formula	functional	remark	ΦBn [eV]
Immm V3B4(001) on P63mc InN(0001)B, fit 4	ML-r2SCAN+rVV10 with HSE06 band edges	this method failed a lab check	-0.94
hexagonal Tm(0001)/monoclinic MgV2O6(201) interface	ML-r2SCAN+rVV10 with HSE06 band edges	this method failed a lab check; 4f levels left out	0.53
cubic RhSi(100)/orthorhombic PbBr2(100) interface	ML-r2SCAN+rVV10 with HSE06 band edges	this method failed a lab check	1.10
Cmcm Hf3AlN(001) on F-43m ZnS(110)	ML-r2SCAN+rVV10 with HSE06 band edges	this method failed a lab check	0.92
tetragonal TiAl(101)/tetragonal InGaAs2(112) [zincblende (110)] interface	ML-r2SCAN+rVV10 with HSE06 band edges	this method failed a lab check	-0.15
cubic TaC(100)/rhombohedral NdAlO3(10-11) interface	ML-r2SCAN+rVV10 with HSE06 band edges	this method failed a lab check; 4f levels left out	1.23
Im-3m Ta(110) on Fd-3m Nd2Hf2O7(110)	ML-r2SCAN+rVV10 with HSE06 band edges	this method failed a lab check; 4f levels left out	1.62
cubic Rh(110)/cubic BeSe(110) interface	ML-r2SCAN+rVV10 with HSE06 band edges	this method failed a lab check	1.79
tetragonal NbAs(101)/tetragonal SrHBr(001) interface	ML-r2SCAN+rVV10 with HSE06 band edges	this method failed a lab check	1.58
Pa-3 PdAs2(100) on F-43m BN(110)	ML-r2SCAN+rVV10 with HSE06 band edges	this method failed a lab check	3.05
P63/mcm Sc5Si3(10-10) on P42/nmc ZrO2(101), fit 3	ML-r2SCAN+rVV10 with HSE06 band edges	this method failed a lab check	1.04
tetragonal Ta2B(101)/BeSb2O6(100) [P4_2/mnm] interface	ML-r2SCAN+rVV10 with HSE06 band edges	this method failed a lab check	-0.13
tetragonal Y2BiO2(101)/orthorhombic InS(010) interface, lattice match 2	ML-r2SCAN+rVV10 with HSE06 band edges	this method failed a lab check	0.70
tetragonal Mo2N(001)/cubic CdSe(111)A interface	ML-r2SCAN+rVV10 with HSE06 band edges	this method failed a lab check	-0.07
hexagonal Ho(10-10)/cubic ZrO2(110) interface	ML-r2SCAN+rVV10 with HSE06 band edges	this method failed a lab check; 4f levels left out	0.58
cubic LaMg2(111)/cubic SrN2O6(100) interface	ML-r2SCAN+rVV10 with HSE06 band edges	this method failed a lab check	0.64